Estimates, from a fitted model

For each compound: ML-estimated dielectric constant; ML-estimated fundamental gap [eV]
As1 Na1 O4 Sr1 10 5.15
C1 Na1 P1 S1 7.8 3.17
B2 Ni1 O9 Ta2 14 3.85
Li1.98Na0.02O2 9 3.03